Surrogate-model predictions

With ML-estimated HSE06, we obtain for La on Hf's site next to interstitial Cr in HfZrO4 [Pc] (an ordered alloy) a binding energy of the complex for La_{Hf}^{-1} + Cr_{i}^{+4} -> (La_{Hf}–Cr_{i})^{+3} (positive means attraction) of 0.94 eV.
With ML-predicted HSE06, we obtain for a nearest-neighbor Al_{Si}–S_{O} pair in sinoite (disilicon dinitride oxide) a binding energy of the complex for Al_{Si}^{-1} + S_{O}^{0} -> (Al_{Si}–S_{O})^{-1} (positive means attraction) of 0.1 eV.
Calculations on F on O's site next to interstitial vanadium (V, which isn't a vacancy) in rutile SnO2 [P42/mnm] with ML-predicted HSE06 yield a binding energy of the complex for Fermi energy at the conduction band edge (positive means attraction) of 0.22 eV.
Calculations on a nearest-neighbor Sb_{Ge}–W_{Ge} pair in diamond-cubic germanium [Fd-3m] with estimated HSE06 yield a binding energy of the complex for Sb_{Ge}^{+1} + W_{Ge}^{0} -> (Sb_{Ge}–W_{Ge})^{+1} (positive means attraction) of 0.33 eV.
Calculations on a nearest-neighbor Be_{In}–Be_{In} pair in cubic indium oxide with ML-predicted HSE06 yield a binding energy of the complex for Be_{In}^{-1} + Be_{In}^{0} -> (Be_{In}–Be_{In})^{-1} (positive means attraction) of 0.4 eV.
With ML-predicted HSE06, we obtain for Al on C's site next to interstitial Ni in C [Fd-3m] a binding energy of the complex for neutral pair from neutral constituents (positive means attraction) of 3.29 eV.
With ML-HSE06, we obtain for a nearest-neighbor Co_{i}–Cr_{i} pair in cubic zinc telluride a binding energy of the complex for Co_{i}^{+1} + Cr_{i}^{0} -> (Co_{i}–Cr_{i})^{+1} (positive means attraction) of 0.37 eV.
With estimated HSE06, we obtain for Cl on S's site next to Cu on W's site in 2H-WS2 [P63/mmc] a binding energy of the complex for Cl_{S}^{+1} + Cu_{W}^{-2} -> (Cl_{S}–Cu_{W})^{-1} (positive means attraction) of 1.79 eV.
Calculations on a nearest-neighbor La_{Si}–Mg_{Si} pair in beta-silicon nitride [P63/m] with estimated HSE06 yield a binding energy of the complex for neutral pair from neutral constituents (positive means attraction) of 1.59 eV.
With estimated HSE06, we obtain for C on O's site next to Ge on Ga's site in β-Ga2O3 [C2/m] a binding energy of the complex for C_{O}^{0} + Ge_{Ga}^{+1} -> (C_{O}–Ge_{Ga})^{+1} (positive means attraction) of 0.35 eV.
With surrogate HSE06, we obtain for a nearest-neighbor As_{Si}–Cu_{C} pair in 4H-silicon carbide [P63mc] a binding energy of the complex for As_{Si}^{+1} + Cu_{C}^{+1} -> (As_{Si}–Cu_{C})^{+2} (positive means attraction) of 0.25 eV.
Calculations on Mg on Si's site next to interstitial Cr in diamond cubic Si [Fd-3m] with ML-estimated HSE06 yield a binding energy of the complex for neutral pair from neutral constituents (positive means attraction) of 2.29 eV.
With ML-predicted HSE06, we obtain for a B-for-Zn substitution paired with a Si-for-Ga substitution in indium gallium zinc oxide (InGaZnO₄) [P2/m] (an ordered alloy) a binding energy of the complex for neutral pair from neutral constituents (positive means attraction) of -0.1 eV.
Calculations on a nearest-neighbor Cu_{Si}–N_{O} pair in alpha-quartz silica with ML-HSE06 yield a binding energy of the complex for neutral pair from neutral constituents (positive means attraction) of 3.2 eV.
With ML-HSE06, we obtain for Re on Hf's site next to Ta on Hf's site in HfO2 [Pca21] a binding energy of the complex for Re_{Hf}^{-3} + Ta_{Hf}^{-3} -> (Re_{Hf}–Ta_{Hf})^{-6} (positive means attraction) of -0.49 eV.
Calculations on W on Hf's site next to interstitial H in HfSiO4 [I41/amd] with estimated HSE06 yield a binding energy of the complex for W_{Hf}^{-2} + H_{i}^{-1} -> (W_{Hf}–H_{i})^{-3} (positive means attraction) of 0.37 eV.
Calculations on a nearest-neighbor Se_{O}–Sn_{Zr} pair in m-zirconia with surrogate HSE06 yield a binding energy of the complex for Se_{O}^{+2} + Sn_{Zr}^{0} -> (Se_{O}–Sn_{Zr})^{+2} (positive means attraction) of 0.43 eV.
Calculations on Fe on Ga's site next to P on Ga's site in wurtzite GaN [P63mc] with estimated HSE06 yield a binding energy of the complex for neutral pair from neutral constituents (positive means attraction) of 1.25 eV.
With estimated HSE06, we obtain for Mg on La's site next to a vacancy of La in hexagonal La2O3 [P-3m1] a binding energy of the complex for Mg_{La}^{-1} + V_{La}^{-3} -> (Mg_{La}–V_{La})^{-4} (positive means attraction) of -0.13 eV.
With ML-estimated HSE06, we obtain for a nearest-neighbor V_{Be}–Fe_{i} pair in bromellite (beryllium oxide) a binding energy of the complex for neutral pair from neutral constituents (positive means attraction) of 9.68 eV.
With estimated HSE06, we obtain for a nearest-neighbor Sn_{Zn}–Ti_{Zn} pair in wurtzite zinc oxide [P63mc] a binding energy of the complex for Sn_{Zn}^{+1} + Ti_{Zn}^{+1} -> (Sn_{Zn}–Ti_{Zn})^{+2} (positive means attraction) of 0.05 eV.
With surrogate HSE06, we obtain for a nearest-neighbor C_{O}–Si_{O} pair in theta-alumina [C2/m] a binding energy of the complex for C_{O}^{-1} + Si_{O}^{0} -> (C_{O}–Si_{O})^{-1} (positive means attraction) of 2.22 eV.
Calculations on a nearest-neighbor Ga_{Mo}–Li_{i} pair in 2H-molybdenum disulfide with ML-HSE06 yield a binding energy of the complex for Ga_{Mo}^{-3} + Li_{i}^{+1} -> (Ga_{Mo}–Li_{i})^{-2} (positive means attraction) of 1.41 eV.
Calculations on a nearest-neighbor F_{O}–Cu_{i} pair in bixbyite scandium oxide with ML-HSE06 yield a binding energy of the complex for F_{O}^{+1} + Cu_{i}^{-1} -> (F_{O}–Cu_{i})^{0} (positive means attraction) of 0.92 eV.